Machine-learning estimates, not calculations

Formula; Space group; System; Theory; Remark; Result
InP; -; Cu atom occupying an In lattice site next to a C atom occupying a P lattice site (Cu_In–C_P); ML-predicted DFT-HSE06; shallow levels aren't counted; transition level ε(2-/3-) measured from the VBM 1.14 eV
rhombohedral LaAlO3; R-3c; P on Al's site next to interstitial Cl; estimated DFT-HSE06; shallow levels aren't counted; transition level ε(4+/3+) measured from the VBM 0.01 eV
GaInO4Zn; #10; N interstitial defect next to a Sc atom occupying an In lattice site (N_i–Sc_In), alloy in an ordered configuration; ML-predicted DFT-HSE06; shallow levels aren't counted; transition level ε(+/0) measured from the VBM 1.69 eV
HfZrO4; Pc; Ba on Zr's site next to Lu on Hf's site, an ordered alloy; ML-estimated DFT-HSE06; shallow levels aren't counted; transition level ε(+/0) measured from the VBM 0.68 eV